Crystal	Space group	Case	Theory	Remark	Result
Pm-3m Fe4N(110) on Fm-3m CdF2(111)	-	-	ML-r2SCAN+rVV10 with HSE06 band edges	this method failed a lab check	n-type Schottky barrier height 0.3 eV
InZn3Rh4 (11-20)	P63mc	-	ML-r²SCAN	-	surface energy per unit area 1.7 J m⁻²
Au in the Cu matrix (T = 400 K)	-	-	ML-r²SCAN	-	free energy of grain boundary segregation -0.3 eV
Sn2YNaCl8 (001)	P2/m	-	ML-r²SCAN	-	ionization energy 6.8 eV
Lu3Al on amorphous SiO2	-	-	ML-r²SCAN	a learned potential made the glass	work of separation W_sep without relaxation 3.3 J m⁻²
InZnPdRh	P4mm	In/Zn site exchange, charge: 0	ML-r²SCAN	-	close anti-site pair energy 0.1 eV
In0.375Ga0.625As/In0.8125Ga0.1875As0.625P0.375 heterostructure, coherently strained to (001)-oriented InP	-	-	ML-HSE06 with spin–orbit coupling	this method failed a lab check	valence-band offset (first layer minus the second layer) 0.2 eV
NiAu2Te6	C2/m	-	ML-r2SCAN+rVV10	-	ħω_p 3.7 eV
SnW2Se6	P-31m	-	ML-HSE06	-	predicted E_g 0.0 eV
I4/mmm In(101) on Fd-3m C(110)	-	-	ML-r2SCAN+rVV10 with HSE06 band edges	this method failed a lab check	n-type Schottky barrier height 4.1 eV
Ti2Ba2O5	P4/mmm	-	ML-r²SCAN	-	formation energy from the elements -3.1 eV/atom
Nb2Ta2C3	R-3m	carbon vacancy (Vac_C) diffusion, path: the easiest	ML-r2SCAN on a learned potential's paths	-	E_m 3.7 eV
SnCa4Se2S3	R-3m	-	ML-HSE06	-	predicted E_g 2.1 eV
Ru2Ti3	P4/mbm	-	ML-r²SCAN	-	shear modulus G 80 GPa
PuNaRb2O4	P2/m	-	ML-r²SCAN	-	shear modulus G 29 GPa
Rh(100) (Fm-3m)/BaTe2(100) (I4/mcm) junction	-	-	ML-r2SCAN+rVV10	this method failed a lab check	interface separation energy 2.4 J m⁻²